Estimated by a model fitted to DFT

tetragonal copper gallium sulfide (110)/cubic pyrochlore calcium pyroniobate (110) by surrogate r²SCAN+rVV10 → work per unit area to separate the interface into two free surfaces 0.7 J/m2
trigonal platinum diselenide (0001)/hexagonal nickel antimonide (0001) by surrogate r²SCAN+rVV10 → work per unit area to separate the interface into two free surfaces 2.1 J/m2
rhombohedral RbErS2(10-11)/trigonal SrMg2As2(0001) by surrogate r²SCAN+rVV10 → work per unit area to separate the interface into two free surfaces 0.5 J/m2
cubic YZn(111)/rhombohedral yttrium oxyfluoride (0001) by surrogate r²SCAN+rVV10 (remark: this method failed a lab check: work of separation) → work per unit area to separate the interface into two free surfaces 0.8 J/m2